Learned estimates of DFT results for materials that may not exist.

[ML-HSE] (10-12) MgAg2Te2 surface (P-3m1), from the bulk band edges: ionization potential = 5.31 eV
[ML-r²SCAN] TaMnIn (P-62m): bulk modulus = 125 GPa
[an ML model of a dielectric-dependent hybrid + spin-orbit coupling] LaGa0.75Sc0.25O3/NaSbO3 on LaAlO3(001) (remark: this method failed a lab check): electron barrier from the first layer into the second = -3.38 eV
[ML-r2SCAN+rVV10] MgBeTe2 (I-42d), absolute temperature 300 K: isotopically pure lattice thermal conductivity = 17.0 W/(m K)